| Compound | Symmetry | System | Functional | Remark | Result |
|---|---|---|---|---|---|
| CdGa4As4Se | I-4 | temperature: 300 | ML-r²SCAN+rVV10 | - | mean lattice thermal conductivity with one isotope of each element at 300 K by the Boltzmann equation in r2SCAN 9.9 W/(m K) |
| Y4B2Pt2Se9S2 | P-42m | - | ML-r²SCAN+rVV10 | - | predicted band gap 0.59 eV |
| La4N2O3 | P21/c | (001) surface plane, from the bulk band edges | ML-HSE | - | ionization potential 3.74 eV |
| B0.31C0.57H0.12 glass (2.449 g/cm3) | - | - | ML-r²SCAN+rVV10 | a learned potential made the glass | Young's modulus 326 GPa |
| Se68Si20Te12 glass | - | - | ML-r²SCAN+D3 | a learned potential made the glass | predicted gap without tail states 1.67 eV |
| silver magnesium fluoride (AgMgF4) | Cc | (021) surface plane, from the bulk band edges | ML-r²SCAN | - | ionization potential 8.17 eV |
| InP(110) [F-43m] grown on Al4C3(0001) [R-3m], coincidence cell 2 | - | - | ML-r²SCAN+rVV10 with HSE06 band edges | - | valence offset (film less substrate) -0.25 eV |
| Pd3P on Si(001), with segregated La | - | - | ML-r²SCAN with HSE06 band edges | this method failed a lab check | electron barrier 0.45 eV |